# Properties predicted by machine learning for possibly hypothetical materials

Calculations on the gallium nitride Ga₅N₄ (Cm) with ML-r2SCAN yield a total magnetic moment per atom of 0.000 μB/atom.

With ML-r2SCAN+rVV10, we obtain for Sb2MoPb2S (P-3m1) a R at λ = 550 nm of 53.0 %.